Rb$_2$VS(P$_2$S$_7$) [#19], (110) surface by ML-r2SCAN+U → γ$_{surf}$ 0.15 J m-2
La$_4$Cu$_3$WO$_{12}$ [#2], at 300 K by ML-r2SCAN+U → isotopically pure κ$_{ph}$ 2.73 W m⁻¹ K⁻¹
MoSi$_2$(110) (I4/mmm)/LaVO$_4$(010) (P2$_1$/c) interface by ML-r2SCAN+rVV10 (remark: this method failed a lab check) → W$_{sep}$ 0.94 J m-2
bismuth sulfate [#167], substitutional chlorine on the oxygen site ($\mathrm{Cl_{O}}$) by ML-HSE06 (remark: further charges may be stable) → (+/0) donor level above the valence band 2.87 eV
F-43m BN(100) on Pnma CaH2(100) by ML-r2SCAN+rVV10 (remark: this method failed a lab check) → W$_{sep}$ 2.55 J m-2
BaSnO$_3$(110) (Pm$\bar{3}$m) with a BaZnO$_2$(10$\bar{1}$0) (P3$_1$21) overlayer by ML-r2SCAN+rVV10 with HSE06 band edges → VBO (BaZnO$_2$ − BaSnO$_3$) 0.98 eV
YMnCrO5 [P63/mmc], Cr and Y on each other's sites, charge: 0 by ML-r2SCAN+U → defect formation energy E$_{form}$ of a closely spaced antisite pair 3.34 eV
largely disordered Zn$_3$Ir/a-ZrO$_2$, with 4.5 O/nm² at the interface by ML-r2SCAN (remark: a learned potential made the glass) → unrelaxed W$_{sep}$ 3.07 J m-2
SrIn2O4 [Pnma], C on O's site by ML-HSE06 (remark: further charges may be stable) → (0/−) acceptor level above the valence band 2.78 eV
YZnInO4 [P4122] by ML-r2SCAN and PBEsol+U → static k value 13.1
calcium tungstate [#166] by ML-r2SCAN → high-frequency dielectric constant 3.34
SiO$_2$(10$\bar{1}$1) (P3$_2$21) with a Sr$_2$TiO$_4$(001) (I4/mmm) overlayer, fit 2 by ML-r2SCAN+rVV10 with HSE06 band edges → VBO (Sr$_2$TiO$_4$ − SiO$_2$) 1.63 eV
SiSn$_{21}$H$_{18}$SN$_6$O$_{11}$ [#2] by ML-r2SCAN+rVV10 → electron effective mass m* 0.96 m_e
Sr$_3$CoNbO$_7$ [#1], (1$\bar{1}$0) surface by ML-r2SCAN+U → γ$_{surf}$ 1.08 J m-2
3C-SiC(110) covered by RhSi by ML-r2SCAN with HSE06 band edges (remark: this method failed a lab check) → Schottky barrier height for electrons 0.62 eV
Mg$_2$Zn$_{11}$CuPd$_3$ [#66] by ML-r2SCAN → heat of formation -0.26 eV atom⁻¹
YVBi [#156] by ML-r2SCAN → intrinsic resistivity at 300 K 97 μΩ cm
a-SiO$_2$/(Hg,Ti)O$_x$/a-HfO$_2$ (Hg:Ti = 50:50 in the interlayer) by ML-r2SCAN (remark: a learned potential made the glass; this method failed a lab check; the HfO2 is largely crystalline) → change in threshold voltage -0.571 V
Li2PbMgO4 [Pmn21] by ML-DD-r2SCANH → predicted band gap 4.08 eV
Cl$_4$MgSe$_3$ [#31], (110) surface by ML-r2SCAN → γ$_{surf}$ 0.09 J m-2
a-HfS (atomic ratio Hf:S = 34:66) by ML-r2SCAN (remark: a learned potential made the glass) → total dielectric constant (electronic + ionic) 17.4
Ac$_2$RhAg$_2$ [#127] by ML-r2SCAN → Drude plasma frequency 3.36 eV
InAsS$_3$ [#11], (102) surface by ML-r2SCAN+D4 → γ$_{surf}$ 0.24 J m-2
Sc$_2$Ta$_2$BeGa$_8$Cu$_7$ [#115] by ML-r2SCAN → Drude plasma frequency 3.56 eV
Ru$_3$W [#225], neutral ruthenium vacancy ($\mathrm{V_{Ru}}$), Ru-rich by ML-r2SCAN → ΔE$_f$ 2.13 eV
BaTeO3 [R3m] by ML-r2SCAN → direction-averaged coefficient of linear thermal expansion (CLTE) at 300 K 17.3 ×10⁻⁶ K⁻¹
Be4Se3S [Pmn21], (230) surface by ML-r2SCAN+rVV10 → γ$_{surf}$ 0.65 J m-2
Tl$_2$BiInCl$_6$ [#146] by ML-r2SCAN+rVV10 → electron effective mass m* 1.04 m_e
Dy2OS2 [P21/c], V on Dy's site by ML-r2SCAN with HSE06 band edges (remark: further charges may be stable; 4f levels left out) → (0/−) acceptor level above the valence band 2.09 eV
ScNi$_2$(100) (Fd$\bar{3}$m)/TiSi$_2$(001) (Fddd) interface by ML-r2SCAN+rVV10 (remark: this method failed a lab check) → W$_{sep}$ 3.90 J m-2
Ba$_9$Fe$_2$Pd$_4$O$_{15}$ [#92] by ML-r2SCAN → heat of formation -2.22 eV atom⁻¹
VCr$_3$Si$_8$ [#123] by ML-r2SCAN → Drude plasma frequency 2.18 eV